Calculated results with some random noise added

monoclinic ZrO2, (F_O–F_i) defect complex / approximate HSE06 (remark: F_O–F_i can rearrange into a lower defect; F_i can rearrange into a lower defect) / complex binding energy (> 0 is attractive) for F_O⁰ + F_i⁻ → (F_O–F_i)⁻ 0.8 eV
monoclinic HfO2 (P21/c), La on Hf's site next to Si on Hf's site / approximate HSE06 / complex binding energy (> 0 is attractive) for La_Hf⁻ + Si_Hf⁰ → (La_Hf–Si_Hf)⁻ 1.34 eV
c-Si, (Sb_Si–Si_i) defect complex / approximate HSE06 (remark: the host may rearrange around Sb_Si–Si_i(-1)) / complex binding energy (> 0 is attractive) for Sb_Si⁺ + Si_i⁻ + e⁻ → (Sb_Si–Si_i)⁻ 0.57 eV
low quartz (SiO2), (S_O–Zr_Si) defect complex / approximate HSE06 / complex binding energy (> 0 is attractive) for S_O⁰ + Zr_Si⁰ → (S_O–Zr_Si)⁰ 0.13 eV
wurtzite AlN (P63mc), Ga on Al's site next to a vacancy of N / approximate HSE06 / complex binding energy (> 0 is attractive) for Ga_Al⁰ + V_N²⁻ → (Ga_Al–V_N)²⁻ 0.88 eV